Surrogate-model predictions

m-HfO2, V_{Hf}–O_{i} center by ML-HSE06 hybrid DFT → binding energy Eb (positive if bound) for neutral defects 1.94 eV
3C-SiC (F-43m), As on C's site next to Be on Si's site by estimated HSE06 hybrid DFT → binding energy Eb (positive if bound) for As_{C}^1+ + Be_{Si}^0 -> (As_{C}-Be_{Si})^1+ 1.38 eV
wurtzite GaN (P63mc), C on Ga's site next to interstitial Cu by ML-predicted HSE06 hybrid DFT → binding energy Eb (positive if bound) for C_{Ga}^1+ + Cu_{i}^2+ -> (C_{Ga}-Cu_{i})^3+ 0.42 eV